Approximate values from a learned model for known or invented materials (not calculations).

Compound  Symmetry  Case  Theory  Remark  Result
amorphous B0.53Al0.28Mg0.14Si0.05O0.97N0.323  -  -  ML-r²SCAN+rVV10  a learned potential made the glass  formation energy -2.33 eV per atom
Ba2PbSi2O6(SO4)  Pnma, #62  (100)-oriented surface  ML-DFT-r2SCAN  -  specific surface energy 0.58 J/m2
MgZn2-type KNa2  -  -  ML-DFT-r2SCAN  -  r2SCAN plasma frequency 4.11 eV
GaRuO4  P21/c  -  ML-r²SCAN+U  -  effective hole mass 2.88 m0
β-Al0.5In0.25Ga1.25O3/β-Al1.5Ga0.5O3 on β-Ga2O3(010)  -  -  an ML model of a dielectric-dependent hybrid + SOC  this method failed a lab check  conduction band lineup (β-Al1.5Ga0.5O3 measured from β-Al0.5In0.25Ga1.25O3) 1.24 eV
Mg2Ru2Ga  P4/mbm  -  ML-DFT-r2SCAN  -  ΔE_f -0.11 eV per atom
amorphous (Ga2O3)0.342(SiO2)0.658  -  -  ML-DFT-r2SCAN  a learned potential made the glass  DC dielectric constant 6.68
monolayer ZrNCl contacted by Cd (0001)  -  -  ML-r²SCAN+rVV10  -  work of separation without relaxation 0.36 J/m2
amorphous (TiO2)0.773(GeO2)0.196(Ta2O5)0.031  -  -  ML-r²SCAN+rVV10  a learned potential made the glass  Young's modulus (Y) 105 GPa
W  Pm-3n, #223  antimony dissolved at low concentration  ML-DFT-r2SCAN  -  solution enthalpy referenced to the pure solute element 1.92 eV
Dy5Ge3B  P6_3/mcm, #193  -  ML-r²SCAN, quasi-harmonic to first order  -  r2SCAN-calculated average linear thermal expansivity at T = 300 K 11.4 ×10⁻⁶ K⁻¹
Pm-3m RbCaF3(110) on P63mc CdSe(0001)A  -  -  ML-r²SCAN+rVV10 with HSE06 band edges  -  valence band lineup (RbCaF3 measured from CdSe) -4.21 eV
TlY2BiO7  C2, #5  lead on the thallium site  ML-DFT-HSE06  further charges may be stable  (+1/0) CTL above the VBM 2.11 eV
monolayer arsenene contacted by TiSe2  -  -  ML-r²SCAN+rVV10 with HSE06 band edges  this method failed a lab check  E_c − E_F at the interface 1.67 eV
SrHg5S6  C2/m, #12  -  ML-DFT-r2SCAN  -  static relative permittivity 27.7
Al (111) on a rhombohedral perovskite-structured LaAlO3 (10−10) substrate  -  -  ML-r²SCAN+rVV10 with HSE06 band edges  -  E_c − E_F at the interface 1.26 eV
CdSc2S4(131)  Cmcm, #63  -  ML-r²SCAN+rVV10  -  IP 6.17 eV
TlSeF  P2_1/c, #14  -  ML-DFT-r2SCAN  -  estimated band gap E_g 1.63 eV
KNa3InAl3BiSb15  Pm, #6  temperature: 300  ML-r²SCAN+rVV10  -  isotopically pure average lattice thermal conductivity at 300 K (r2SCAN, BTE) 0.58 W/mK
Ti4Nb3Rh  Pmmm, #47  -  ML-r²SCAN+rVV10  -  estimated band gap E_g 0.00 eV
Ru2Ir3(0001)  R-3m, #166  -  ML-DFT-r2SCAN  -  specific surface energy 2.20 J/m2
AlSb0.625P0.375/Al0.375Ga0.625As0.5625Sb0.4375 heterojunction, (001) orientation, at the in-plane lattice constant of AlP0.1875Sb0.8125  -  -  ML-HSE06 + SOC  this method failed a lab check  conduction band lineup (Al0.375Ga0.625As0.5625Sb0.4375 measured from AlP0.375Sb0.625) -0.06 eV
Li2B2Te3Se  C2, #5  -  ML-DFT-r2SCAN  -  isotopically pure average lattice thermal conductivity at 300 K (r2SCAN, BTE) 6.0 W/mK
P-3m1 ZrSe2(0001) on Fddd SrN6(011), fit 3  -  -  ML-r²SCAN+rVV10 with HSE06 band edges  -  valence band lineup (ZrSe2 measured from SrN6) 1.21 eV
Pd3CuZn2  P4/mmm, #123  -  ML-DFT-r2SCAN  -  bulk modulus B_0 166 GPa
AgGaSnTe4  I-4, #82  -  ML-DFT-HSE06  -  estimated band gap E_g 1.19 eV
amorphous Ga8Ge35Te51Se6  -  -  an ML model of a learned potential  -  mass density (ρ) 5.28 g cm⁻³
Cs3Cu2O5  Cmcm  (101) surface  ML-DFT-r2SCAN  -  IP 3.80 eV
GaAlSbAs  R3m, #160  -  ML-r²SCAN+rVV10  -  estimated band gap E_g 0.16 eV
ScB4  P4/mbm  (221) surface  ML-r²SCAN+rVV10  -  E_vac − E_F 4.16 eV
amorphous Si35Ni30La22Sr13 oxynitride with 44% N  -  -  ML-r²SCAN with HSE06's shift  a learned potential made the glass; this method failed a lab check  estimated optical band gap (Tauc) 3.44 eV
PtGe3O8  Pmmm, #47  -  ML-DFT-HSE06  -  estimated band gap E_g 2.87 eV